Estimates from a network trained on simulations for real and hypothetical materials (not first-principles results):

With ML-r2SCAN+rVV10, we obtain for As3Cd2HgP3Sr2 (Cc) a cohesive energy per atom of 3.05 eV atom⁻¹.